Machine-learning estimates for materials that may not exist (not simulated directly):

ML-r2SCAN run on Mo1 Sb2 Te1 (space group P-1, No. 2) finished: plasma frequency = 1.79 eV